crystal & symmetry & functional & low-frequency dielectric constant \\
\hline
AlF3 & P42/mnm & ML-r2SCAN & 4.54 \\
Ra2ScTaO6 & Fm-3m & ML-r2SCAN and HSE06 & 36.5 \\
VO(SO4)·5H2O & Pmn21 & ML-r2SCAN+U and PBEsol+U & 5.58 \\
SnB$_3$O$_6$ & P2, No. 3 & ML-r2SCAN & 7.1 \\
ZnCuFe4O8 & R3m & ML-r2SCAN+U and HSE06 & 15.8 \\
BaCa3In2B6S24 & Cm & ML-r2SCAN & 9.6 \\
copper molybdenum oxide Cu$_3$Mo$_2$O$_9$ & P2$_1$/m, No. 11 & ML-HSE06 & 7.9 \\
CaZnSn2O6 & C2/c & ML-r2SCAN & 10.8 \\